A fitted model's guesses

Crystal & Symmetry & Functional & Remark & Predicted blueshift of the absorption onset from the bandgap [eV] \\
\hline
hexagonal MgSeO$_4$ & #181 & ML-r2SCAN shifted to the HSE06 gap & - & 0.784 \\
Ca3 O3 S3 U1 & C2/m & ML-r2SCAN shifted to the HSE06 gap & - & 0.225 \\
Sr3CaC5Se & Cmmm & ML-r2SCAN shifted to the HSE06 gap & - & 0.408 \\
LaMg4Al2Sb2N9 & P2 & ML-r2SCAN shifted to the HSE06 gap & - & 0.148 \\
orthorhombic C$_6$H$_8$BrN & #62 & ML-r2SCAN shifted to the HSE06 gap with spin–orbit coupling & - & 0.056 \\
tetragonal BiAuO$_2$ & #83 & ML-r2SCAN shifted to the HSE06 gap with spin–orbit coupling & - & 0.640 \\
orthorhombic LiCoBr$_2$F & #72 & ML-r2SCAN+U shifted to the HSE06 gap & - & 0.284 \\
triclinic Mg$_3$FeNb(P$_2$O$_7$)$_2$ & #1 & ML-r2SCAN+U shifted to the HSE06 gap & - & 0.320 \\
triclinic K$_3$CdCl$_5$ & #1 & ML-r2SCAN+rVV10 shifted to the HSE06 gap & - & 0.100 \\
rhombohedral NaPrSe$_2$ & #166 & ML-r2SCAN+rVV10 shifted to the HSE06 gap & 4f levels left out & 0.790 \\
K2LaBiS4 & P2/m & ML-r2SCAN+rVV10 shifted to the HSE06 gap & - & 0.431 \\
triclinic Li$_4$MgTl$_4$Ru$_3$F$_{24}$ & #2 & ML-r2SCAN shifted to the HSE06 gap & - & 0.032 \\
monoclinic CaScO$_2$Br & #11 & ML-r2SCAN shifted to the HSE06 gap with spin–orbit coupling & - & 0.274 \\
Li3Mn2Co5O12 & Cc & ML-r2SCAN+U shifted to the HSE06 gap & - & 0.131 \\
triclinic Cd$_2$ZnBeS$_4$ & #2 & ML-r2SCAN+rVV10 shifted to the HSE06 gap & - & 0.063 \\
monoclinic Ni(SCP)$_2$ & #12 & ML-r2SCAN+rVV10 shifted to the HSE06 gap & - & 0.293 \\